Estimated by a model fitted to DFT

Compound & Method & Remark & W$_{sep}$ [J m⁻²] \\
\hline
P4/mmm FePt(001) on Pm-3m LaZn(111) & ML-predicted r²SCAN+rVV10 & - & 3.3 \\
cubic HfRu(110) grown on trigonal Sm$_2$O$_2$S(0001) & ML-predicted r²SCAN+rVV10 & this method failed a lab check: work of separation & 2.18 \\
TiN(001) on Ta2O5(111) (B-type pentoxide structure) & ML-predicted r²SCAN+rVV10 & this method failed a lab check: a work of adhesion's change between two substrates & 1.1 \\
face-centered cubic Ag(111) grown on perovskite SrBiO$_3$(011) & ML-predicted r²SCAN+rVV10 & this method failed a lab check: work of separation & 0.78 \\
MoSi2-type TaNi$_2$(001) grown on cubic Laves phase PrPt$_2$(110) & ML-predicted r²SCAN+rVV10 & - & 3.51 \\
tetragonal MoO$_2$(100) grown on λ-NdBO$_3$(100) & ML-predicted r²SCAN+rVV10 & this method failed a lab check: work of separation & 1.47 \\
cubic RuAl(110) grown on trigonal Hf$_2$N$_2$S(01$\bar{1}$1) & ML-predicted r²SCAN+rVV10 & this method failed a lab check: work of separation & 2.19 \\
β-W(110) grown on orthorhombic TiSi(001) & ML-predicted r²SCAN+rVV10 & - & 4.02 \\